Q: What does ML-r2SCAN+rVV10 give for a-La8As27Te44S21 (remark: a learned potential made the glass)?
A: The gravimetric density is 4.98 g/cm3.

Task: estimate the ML-r2SCAN+rVV10 result for amorphous 41In2O3·28.4SnO2·22.4ZnO·8.2Ga2O3 (remark: a learned potential made the glass).
Answer: gravimetric density 6.54 g/cm3

Task: estimate the ML-r2SCAN+rVV10 result for amorphous 40.8Al2O3·43.7HfO2·15.5SiO2 (remark: a learned potential made the glass).
Answer: gravimetric density 5.40 g/cm3

Q: What does ML-r2SCAN+rVV10 give for amorphous 56.3Ta2O5·31.9GeO2·11.8Al2O3 (remark: a learned potential made the glass)?
A: The gravimetric density is 6.43 g/cm3.

Task: estimate the ML-r2SCAN+rVV10 result for a-Ga24Ge19Se42S15 (remark: a learned potential made the glass).
Answer: gravimetric density 4.43 g/cm3

Task: estimate the ML-r2SCAN+rVV10 result for a-Ge10Si39Te51 (remark: a learned potential made the glass).
Answer: gravimetric density 4.33 g/cm3

Q: What does ML-r2SCAN+rVV10 give for Sc70As30 metallic glass (at.%) (remark: a learned potential made the glass)?
A: The gravimetric density is 3.72 g/cm3.

Task: estimate the ML-r2SCAN+rVV10 result for amorphous 50.4In2O3·36.1ZnO·13.5GeO2 (remark: a learned potential made the glass).
Answer: gravimetric density 6.44 g/cm3

Q: What does ML-r2SCAN+rVV10 give for a-Ge17As18Te26Se39 (remark: a learned potential made the glass)?
A: The gravimetric density is 4.70 g/cm3.

Task: estimate the ML-r2SCAN+rVV10 result for amorphous Hf74Co16Si10 oxynitride with 34% N (remark: a learned potential made the glass).
Answer: gravimetric density 8.83 g/cm3

Q: What does ML-r2SCAN+rVV10 give for a-In8Ge20Te31Se41 (remark: a learned potential made the glass)?
A: The gravimetric density is 4.98 g/cm3.

Task: estimate the ML-r2SCAN+rVV10 result for amorphous 65.8SiO2·28.2B2O3·6Al2O3 (remark: a learned potential made the glass).
Answer: gravimetric density 2.08 g/cm3

Q: What does ML-r2SCAN+rVV10 give for a-Ge35Te59Se6 (remark: a learned potential made the glass)?
A: The gravimetric density is 5.33 g/cm3.

Task: estimate the ML-r2SCAN+rVV10 result for a-Al0.73Si0.27O1.446N0.126 (remark: a learned potential made the glass).
Answer: gravimetric density 2.96 g/cm3

Q: What does ML-r2SCAN+rVV10 give for a-As19Se78S3 (remark: a learned potential made the glass)?
A: The gravimetric density is 4.23 g/cm3.

Task: estimate the ML-r2SCAN+rVV10 result for a-In16Si25Se59 (remark: a learned potential made the glass).
Answer: gravimetric density 4.07 g/cm3

Q: What does ML-r2SCAN+rVV10 give for amorphous 79Ta2O5·21Y2O3 (remark: a learned potential made the glass)?
A: The gravimetric density is 7.32 g/cm3.

Q: What does ML-r2SCAN+rVV10 give for amorphous 49.5Bi2O3·30.6Ga2O3·19.8TeO2 (remark: a learned potential made the glass)?
A: The gravimetric density is 7.18 g/cm3.

Task: estimate the ML-r2SCAN+rVV10 result for amorphous Zn40Ir11Te37S12 (remark: a learned potential made the glass).
Answer: gravimetric density 6.31 g/cm3

Task: estimate the ML-r2SCAN+rVV10 result for amorphous 67.5TiO2·27.4La2O3·5.1HfO2 (remark: a learned potential made the glass).
Answer: gravimetric density 5.34 g/cm3

Task: estimate the ML-r2SCAN+rVV10 result for a-Ge29Si23As25Te23 (remark: a learned potential made the glass).
Answer: gravimetric density 4.70 g/cm3

Q: What does ML-r2SCAN+rVV10 give for a-La9As40Te51 (remark: a learned potential made the glass)?
A: The gravimetric density is 5.44 g/cm3.

Task: estimate the ML-r2SCAN+rVV10 result for amorphous 60ZnO·29SnO2·11SrO (remark: a learned potential made the glass).
Answer: gravimetric density 5.87 g/cm3

Task: estimate the ML-r2SCAN+rVV10 result for amorphous 85.1HfO2·10.3Al2O3·4.6Sc2O3 (remark: a learned potential made the glass).
Answer: gravimetric density 8.25 g/cm3

Q: What does ML-r2SCAN+rVV10 give for amorphous Zr65Ti21Hf14 oxynitride with 50% N (remark: a learned potential made the glass)?
A: The gravimetric density is 6.01 g/cm3.

Q: What does ML-r2SCAN+rVV10 give for amorphous 37.9ZnO·34.5SnO2·14.9Ga2O3·12.6SiO2 (remark: a learned potential made the glass)?
A: The gravimetric density is 5.49 g/cm3.

Q: What does ML-r2SCAN+rVV10 give for amorphous 62.1SnO2·21.4Ga2O3·11.7In2O3·4.8Bi2O3 (remark: a learned potential made the glass)?
A: The gravimetric density is 6.46 g/cm3.

Task: estimate the ML-r2SCAN+rVV10 result for amorphous Zr41Ti38Y13Se8 oxide (remark: a learned potential made the glass).
Answer: gravimetric density 4.85 g/cm3

Q: What does ML-r2SCAN+rVV10 give for amorphous 87SiO2·7.3Na2O·5.6Al2O3 (remark: a learned potential made the glass)?
A: The gravimetric density is 2.29 g/cm3.

Q: What does ML-r2SCAN+rVV10 give for amorphous 64.9TiO2·18.2Nb2O5·16.9Ta2O5 (remark: a learned potential made the glass)?
A: The gravimetric density is 5.14 g/cm3.

Task: estimate the ML-r2SCAN+rVV10 result for amorphous Cr61Si39 oxynitride with 50% N (remark: a learned potential made the glass).
Answer: gravimetric density 3.95 g/cm3

Q: What does ML-r2SCAN+rVV10 give for amorphous 34.2Ta2O5·53.7TiO2·12.1GeO2 (remark: a learned potential made the glass)?
A: The gravimetric density is 6.05 g/cm3.